Surrogate-model predictions

Task: estimate the ML-DFT-HSE06 result for a defect pair of a missing N atom and substitutional Fe on the Al site (V_N–Fe_Al) in wurtzite AlN [P63mc, no. 186] (remark: shallow levels aren't counted).
Answer: E(+2/+1) - E_VBM 1.16 eV

Task: estimate the ML-predicted DFT-HSE06 result for Al on C's site next to Sr on C's site in C [Fd-3m] (remark: shallow levels aren't counted).
Answer: E(+1/0) - E_VBM 1.83 eV

Task: estimate the ML-predicted DFT-HSE06 result for Ag on Si's site next to Ga on Si's site in alpha-quartz SiO2 [P3221] (remark: shallow levels aren't counted).
Answer: E(-2/-3) - E_VBM 4.31 eV

Q: What does ML-predicted DFT-HSE06 give for Nb on Ga's site next to interstitial K in β-Ga2O3 [C2/m]?
A: The complex binding energy (energy released on pairing) for Fermi energy at mid-gap is -0.64 eV.

Q: What does ML-DFT-HSE06 give for a defect pair of substitutional Mo on the Hf site and substitutional F on the O site (Mo_Hf–F_O) in m-HfO2 (remark: shallow levels aren't counted)?
A: The E(+3/+2) - E_VBM is 2.28 eV.

Q: What does ML-predicted DFT-HSE06 give for a defect pair of a missing Ga atom and substitutional Hf on the Ga site (V_Ga–Hf_Ga) in wurtzite GaN (remark: shallow levels aren't counted)?
A: The E(-1/-2) - E_VBM is 1.83 eV.

Q: What does ML-DFT-HSE06 give for a defect pair of the Na interstitial and the Cl interstitial (Na_i–Cl_i) in zinc-blende ZnSe [F-43m, no. 216] (remark: shallow levels aren't counted)?
A: The E(+2/+1) - E_VBM is 0.3 eV.

Q: What does ML-DFT-HSE06 give for a defect pair of the Mn interstitial and substitutional Bi (Mn_i–Bi_Si) in diamond cubic Si (remark: shallow levels aren't counted)?
A: The E(+1/0) - E_VBM is 0.83 eV.

Task: estimate the surrogate DFT-HSE06 result for a defect pair of substitutional O on the Si site and substitutional Ge on the Si site (O_Si–Ge_Si) in 4H-SiC [P63mc, no. 186].
Answer: complex binding energy (energy released on pairing) for Ge_Si⁰ + O_Si⁰ → (Ge_Si-O_Si)⁰ 0.24 eV

Task: estimate the estimated DFT-HSE06 result for a defect pair of the Cl interstitial and substitutional Y on the B site (Cl_i–Y_B) in BN [F-43m, no. 216] (remark: shallow levels aren't counted).
Answer: E(0/-1) - E_VBM 4.08 eV

Task: estimate the surrogate DFT-HSE06 result for Ta on Zr's site next to interstitial Zr in monoclinic ZrO2 [P21/c].
Answer: complex binding energy (energy released on pairing) for Fermi energy at mid-gap -0.48 eV

Task: estimate the ML-DFT-HSE06 result for a defect pair of the Ni interstitial and substitutional Mg on the In site (Ni_i–Mg_In) in zinc-blende InP [F-43m, no. 216] (remark: shallow levels aren't counted).
Answer: E(0/-1) - E_VBM 0.77 eV

Q: What does ML-DFT-HSE06 give for a defect pair of substitutional Sc on the Zn site and substitutional Cu on the Zn site (Sc_Zn–Cu_Zn) in B4 ZnO?
A: The complex binding energy (energy released on pairing) for neutral defects is 0.4 eV.

Task: estimate the estimated DFT-r2SCAN result for Hf hopping between interstitial positions in θ-Al2O3 (net charge 0).
Answer: migration barrier 1.19 eV

Q: What does estimated DFT-HSE06 give for tungsten replacing boron complexed with zinc replacing boron in zinc-blende boron monoarsenide?
A: The complex binding energy (energy released on pairing) for W_B⁰ + Zn_B⁻¹ → (W_B-Zn_B)⁻¹ is 0.18 eV.

Task: estimate the surrogate DFT-r2SCAN result for Co hopping between interstitial positions in diamond-cubic Ge (net charge 0).
Answer: migration barrier 0.15 eV